Sc3Ni2Ga3 (P-62m) by ML-r2SCAN → bare plasma frequency ωpl 4.32 eV
MgZn2Sn5 (Imm2) by ML-r2SCAN → bare plasma frequency ωpl 6.79 eV
TiTa2Se6 (C2/m) by ML-r2SCAN+rVV10 → bare plasma frequency ωpl 3.31 eV
RbZr3UTe7 (Pmma) by ML-r2SCAN+rVV10 → bare plasma frequency ωpl 1.73 eV
NiBa (P-6m2) by ML-r2SCAN → bare plasma frequency ωpl 2.37 eV
CrFeCoGe (I-4m2) by ML-r2SCAN → bare plasma frequency ωpl 2.97 eV
W6Mo5Cr (P-1) by ML-r2SCAN → bare plasma frequency ωpl 5.97 eV
La20Al3Tl2Si3Pt18 (Pmmn) by ML-r2SCAN → bare plasma frequency ωpl 2.03 eV
In3AlPb (P2_1/m) by ML-r2SCAN → bare plasma frequency ωpl 6.38 eV
Sr2GaCu (Amm2) by ML-r2SCAN → bare plasma frequency ωpl 3.43 eV
ZrTi3Os2 (P4/mmm) by ML-r2SCAN → bare plasma frequency ωpl 3.98 eV
TaCoAu2 (P4mm) by ML-r2SCAN → bare plasma frequency ωpl 4.02 eV
FeCuAsI (P4/mmm) by ML-r2SCAN+rVV10 → bare plasma frequency ωpl 2.11 eV
Sr4Tm3Ge (Pmm2) by ML-r2SCAN → bare plasma frequency ωpl 1.48 eV
BaY7Zn2Ge3 (P-4m2) by ML-r2SCAN → bare plasma frequency ωpl 1.70 eV
Hf3Te3O2 (Immm) by ML-r2SCAN, from the Fermi surface → average plasma frequency 2.77 eV
NiCu2Zn6 (P-3m1) by ML-r2SCAN → bare plasma frequency ωpl 7.62 eV
Mg4Zn2Sn2Ge4Pt3 (P4/mmm) by ML-r2SCAN → bare plasma frequency ωpl 4.86 eV
LuTi2Ga5Fe (P21/c) by ML-r2SCAN, from the Fermi surface → average plasma frequency 2.01 eV
ZnMgHg (P63/mmc) by ML-r2SCAN+rVV10, from the Fermi surface → average plasma frequency 7.72 eV
Y2MgCrC2N2 (P6_3/mmc) by ML-r2SCAN → bare plasma frequency ωpl 1.82 eV
BaSrAl2Ag4 (P4/mmm) by ML-r2SCAN → bare plasma frequency ωpl 4.76 eV
Hf6MnSb2 (P-62m) by ML-r2SCAN → bare plasma frequency ωpl 2.48 eV
Nb6MnIn (P4/mmm) by ML-r2SCAN → bare plasma frequency ωpl 3.48 eV
SrRu2Bi2 (P2_1/m) by ML-r2SCAN+rVV10 → bare plasma frequency ωpl 2.87 eV
CaPd2Mg3 (Pmc2_1) by ML-r2SCAN+rVV10 → bare plasma frequency ωpl 4.75 eV
Ba2SrTl7Zn (Pmc2_1) by ML-r2SCAN → bare plasma frequency ωpl 2.99 eV
ZrTa6C3S6 (C2/m) by ML-r2SCAN → bare plasma frequency ωpl 3.82 eV
Zr4Ti2In4Sn (P2/m) by ML-r2SCAN → bare plasma frequency ωpl 2.24 eV
Ta2Re (I4/mmm) by ML-r2SCAN → bare plasma frequency ωpl 5.99 eV
PrRhSn3 (I4mm) by ML-r2SCAN → bare plasma frequency ωpl 3.52 eV
Ni26RhPt50Cu (P3) by ML-r2SCAN → bare plasma frequency ωpl 3.61 eV